{"compound": "V3Si(110) (Pm-3n)/As2SO6(001) (P21212) interface", "method": "ML-r2SCAN+rVV10 with HSE06 band edges", "remark": "this method failed a lab check", "Schottky barrier Φ_p [eV]": 2.71}
{"compound": "Pd2Si(0001) (P-62m)/YNiSb(100) (F-43m) interface", "method": "ML-r2SCAN+rVV10 with HSE06 band edges", "remark": "this method failed a lab check", "Schottky barrier Φ_p [eV]": 0.18}
{"compound": "Ti5Si4(101) (P41212)/GaN(110) (F-43m) interface", "method": "ML-r2SCAN+rVV10 with HSE06 band edges", "remark": "this method failed a lab check", "Schottky barrier Φ_p [eV]": 2.33}
{"compound": "CoPt(100) (P4/mmm)/AlAs(110) (F-43m) interface", "method": "ML-r2SCAN+rVV10 with HSE06 band edges", "remark": "this method failed a lab check", "Schottky barrier Φ_p [eV]": 1.04}